Estimates from a network trained on simulations for real and hypothetical materials:

hexagonal Al3Zn6Cu2AgS12 (No. 194) was studied in ML-HSE06, where its predicted energy gap equals 2.48 eV.

Within ML-HSE06, monoclinic MgAuO4 (No. 4) is found to have a predicted energy gap of 1.76 eV.

cubic Rb4BaCd3F12 (No. 229) was studied in ML-HSE06, where its predicted energy gap equals 5.53 eV.

Sr3TaInRe2O10 (I-43m) was studied in ML-HSE06, where its predicted energy gap equals 1.71 eV.

Within ML-HSE06, tetragonal Ta8Tl2CdW7S30 (No. 99) is found to have a predicted energy gap of 0.70 eV.

Within ML-HSE06, rhombohedral BaPd(BO3)2 (No. 148) is found to have a predicted energy gap of 3.10 eV.

Within ML-HSE06, monoclinic CdLaFeRuO6 (No. 4) is found to have a predicted energy gap of 1.67 eV.

Within ML-G0W0 with spin-orbit coupling, monoclinic SrTa2Si4O14 (No. 8) is found to have a predicted energy gap of 6.91 eV.

Within ML-HSE06, Gd4PdO7 (P-1) is found to have a predicted energy gap of 2.71 eV.

Within ML-HSE06, rhombohedral Li2Ca8O9 (No. 166) is found to have a predicted energy gap of 5.37 eV.

Within ML-HSE06, Ga26H38N6Se2 (P-1) is found to have a predicted energy gap of 2.86 eV.

LiBaTaO4 (I4mm) was studied in ML-HSE06, where its predicted energy gap equals 3.72 eV.

rhombohedral Ag3ZnTe2 (No. 155) was studied in ML-HSE06, where its predicted energy gap equals 0.00 eV.

tetragonal GeSeO (No. 81) was studied in ML-HSE06, where its predicted energy gap equals 2.93 eV.

rhombohedral Cs4BeAs2 (No. 166) was studied in ML-G0W0 with spin-orbit coupling, where its predicted energy gap equals 1.89 eV.

orthorhombic SmVO4 (No. 33) was studied in ML-HSE06 (remark: 4f levels left out), where its predicted energy gap equals 4.62 eV.

monoclinic BiHfF7 (No. 4) was studied in ML-HSE06, where its predicted energy gap equals 6.73 eV.

Y6GaTe4 (Cmcm) was studied in ML-HSE06, where its predicted energy gap equals 0.00 eV.

C5H9N2O8Ce (C2221) was studied in ML-HSE06, where its predicted energy gap equals 4.20 eV.

Within ML-HSE06, triclinic SbSO4·5H2O (No. 2) is found to have a predicted energy gap of 5.42 eV.

orthorhombic Ba2Mn2O4Te (No. 62) was studied in ML-HSE06, where its predicted energy gap equals 2.27 eV.

Within ML-G0W0 with spin-orbit coupling, orthorhombic MgBa4O5 (No. 36) is found to have a predicted energy gap of 4.36 eV.

LiCaLuMg3N4 (P1) was studied in ML-HSE06, where its predicted energy gap equals 3.23 eV.

orthorhombic IrAsSe (No. 29) was studied in ML-GW (G₀W₀@r2SCAN), where its predicted energy gap equals 1.75 eV.